Estimated by a model fitted to DFT

| compound | symmetry | system | theory | result |
|---|---|---|---|---|
| GaN | - | nearest-neighbor $\mathrm{K_{Ga}}$–$\mathrm{Mg_{Ga}}$ pair | ML-HSE | pairing energy for $\mathrm{K_{Ga}}^{+}$ + $\mathrm{Mg_{Ga}}^{-}$ -> ($\mathrm{K_{Ga}}$-$\mathrm{Mg_{Ga}}$)$^{0}$ (positive = bound) 0.82 eV |
| monoclinic HfO$_{2}$ | - | nearest-neighbor $\mathrm{Cu_{Hf}}$–$\mathrm{La_{Hf}}$ pair | ML-predicted HSE | pairing energy for $\mathrm{Cu_{Hf}}^{2-}$ + $\mathrm{La_{Hf}}^{-}$ -> ($\mathrm{Cu_{Hf}}$-$\mathrm{La_{Hf}}$)$^{3-}$ (positive = bound) 0.22 eV |
| Si | - | nearest-neighbor $\mathrm{Ag_{Si}}$–$\mathrm{C_{Si}}$ pair | surrogate HSE | pairing energy for $\mathrm{Ag_{Si}}^{-}$ + $\mathrm{C_{Si}}^{0}$ -> ($\mathrm{Ag_{Si}}$-$\mathrm{C_{Si}}$)$^{-}$ (positive = bound) 0.91 eV |
| 4H-SiC | P6$_{3}$mc, #186 | nearest-neighbor $\mathrm{Ge_{Si}}$–$\mathrm{Na_{i}}$ pair | estimated HSE | pairing energy for $\mathrm{Ge_{Si}}^{0}$ + $\mathrm{Na_{i}}^{+}$ -> ($\mathrm{Ge_{Si}}$-$\mathrm{Na_{i}}$)$^{+}$ (positive = bound) 0.09 eV |
| alpha-Al$_{2}$O$_{3}$ | - | nearest-neighbor $\mathrm{Li_{Al}}$–$\mathrm{Mg_{Al}}$ pair | estimated HSE | pairing energy for $\mathrm{Li_{Al}}^{+}$ + $\mathrm{Mg_{Al}}^{-}$ -> ($\mathrm{Li_{Al}}$-$\mathrm{Mg_{Al}}$)$^{0}$ (positive = bound) 0.76 eV |